KNbS4 (C2/c) / ML-r²SCAN+rVV10 / effective hole mass 1.78 m_0
Os on SiGe(110) / ML-r2SCAN meta-GGA / interfacial energy σ 1.34 J m⁻²
Na(110) on C(111) (diamond structure) / ML-r²SCAN+rVV10 (remark: this method failed a lab check) / reversible work per unit area to separate the interface into two free surfaces 0.78 J m⁻²
Na3TaNbTl3O8 (P-1), (001) surface, from the bulk band edges / ML-r2SCAN meta-GGA / valence band maximum below the vacuum level 4.71 eV
BaAsSe3 (P21/c), nitrogen replacing selenium (NSe) / ML-HSE06 hybrid DFT (remark: further charges may be stable) / (0/+) donor level above the valence band 0.72 eV
Si0.09375Ge0.90625/Si0.4375Ge0.5625, coherently strained to (001)-oriented GaAs / ML-HSE06 + spin-orbit coupling (remark: this method failed a lab check) / conduction band offset (Si0.4375Ge0.5625 relative to Si0.09375Ge0.90625) -0.23 eV
amorphous Si0.51Al0.44P0.05O1.805 / ML-r²SCAN+rVV10 (remark: a learned potential made the glass) / E-modulus 83 GPa
Li2Pb2NpO6 (P-3), (0001) surface / ML-r2SCAN meta-GGA / valence band maximum below the vacuum level 4.46 eV
SmF3 (P63/mmc), (10-11) surface, from the bulk band edges / ML-r2SCAN meta-GGA (remark: 4f levels left out) / valence band maximum below the vacuum level 9.51 eV
CsHf8Te3N9 (P-42m), tellurium vacancy defect (VTe), under the most favorable growth conditions for the defect / ML-r²SCAN with HSE06 band edges (remark: further charges may be stable) / defect formation energy at mid-gap 1.21 eV
Pt2MoCu9 (P4/mmm) / ML-r2SCAN meta-GGA / predicted band gap 0.00 eV
SrZn2F6 (Immm) / ML-r²SCAN+U / G 30.2 GPa